# ML estimates for known or invented materials

| compound | functional | remark | work of separation W_sep [J/m2] |
|---|---|---|---|
| NbRh3(100)/BaPdS2(010) | ML-r2SCAN+rVV10 | this method failed a lab check | 2.23 |